Output of a DFT surrogate for known or invented materials (not calculations)

Calculations on tetragonal GaRhNiNb (I-4m2, #119) with ML-DFT (r2SCAN) yield a R at the reflectance dip of 51.1 %.
With ML-DFT (r2SCAN), we obtain for tetragonal RhCo2Cr (P4/mmm, #123) a R at the reflectance dip of 62.2 %.
With ML-DFT (r2SCAN), we obtain for Ba3La5Sc2Pd10 (Pbcm) a R at the reflectance dip of 38.9 %.
Calculations on tetragonal Au2SrSb2 (I4/mmm, #139) with ML-DFT (r2SCAN) yield a R at the reflectance dip of 47.1 %.
Calculations on monoclinic Au22Ag3Ni4La8Ca3 (C2/m, #12) with ML-DFT (r2SCAN) yield a R at the reflectance dip of 47.2 %.
With ML-r2SCAN+rVV10, we obtain for AgScSn2Te4 (P2/m) a R at the reflectance dip of 49.7 %.
Calculations on tetragonal AgPd2Mo (P4/mmm, #123) with ML-DFT (r2SCAN) yield a R at the reflectance dip of 55.8 %.
Calculations on PaAg4Ge24Au3 (Immm) with ML-DFT (r2SCAN) yield a R at the reflectance dip of 55.9 %.